Surrogate-model predictions

At the ML-predicted r2SCAN+rVV10 level, Ir2P(100) grown on SrHg(110) shows a work of separation per unit area of 2.84 J/m2. At the ML-predicted r2SCAN+rVV10 level, ZrAl3(001) grown on NdSF(001) (remark: this method failed a lab check: work of separation) shows a work of separation per unit area of 1.63 J/m2. At the ML-predicted r2SCAN+rVV10 level, Pm-3m VTc(111) on R-3m PdCoO2(0001) shows a work of separation per unit area of 5.33 J/m2. According to ML-predicted r2SCAN+rVV10, GaF3(0001) grown on Na3P(0001) has a work of separation per unit area of 2.5 J/m2. According to ML-predicted r2SCAN+rVV10, Cmcm YGe3(010) on R-3 Pd20Te7(01-12) has a work of separation per unit area of 2.93 J/m2. According to ML-predicted r2SCAN+rVV10, Cu6Sn5(001) grown on ZrGe(010) has a work of separation per unit area of 2.29 J/m2. At the ML-predicted r2SCAN+rVV10 level, the Pb(111)–rock salt-type VN(110) interface (remark: this method has passed no lab check, and failed one on pairs that react) shows an interface separation energy of 1.52 J/m2. At the ML-predicted r2SCAN+rVV10 level, CuSe2(001) grown on NaHoS2(10-14) (remark: this method failed a lab check: work of separation) shows a work of separation per unit area of 0.54 J/m2. According to ML-predicted r2SCAN+rVV10, CuAu(110) grown on AgLaOS(001) (remark: this method failed a lab check: work of separation) has a work of separation per unit area of 1.66 J/m2. According to ML-predicted r2SCAN+rVV10, Pm-3m NbIr3(111) on P-31m Ta2N(0001) has a work of separation per unit area of 6.08 J/m2. At the ML-predicted r2SCAN+rVV10 level, PdHg(101) grown on MoN(10-11) shows a work of separation per unit area of 2.29 J/m2. At the ML-predicted r2SCAN+rVV10 level, LaCd(111) grown on La10Si8O3(10-10) shows a work of separation per unit area of 1.76 J/m2. According to ML-predicted r2SCAN+rVV10, LaTe(100) grown on Mg2Ge(110) (remark: this method failed a lab check: work of separation) has a work of separation per unit area of 0.87 J/m2. At the ML-predicted r2SCAN+rVV10 level, Cr3C2(001) grown on PdS2(001) (remark: this method failed a lab check: work of separation) shows a work of separation per unit area of 2.42 J/m2. At the ML-predicted r2SCAN+rVV10 level, the Y(0001)–scheelite-type CaMoO4(001) interface (remark: this method failed a lab check: a work of adhesion's change between two substrates) shows an interface separation energy of 2.61 J/m2. According to ML-predicted r2SCAN+rVV10, NdCd(110) grown on trigonal SiO2(10-10) (remark: this method failed a lab check: work of separation) has a work of separation per unit area of 2.82 J/m2.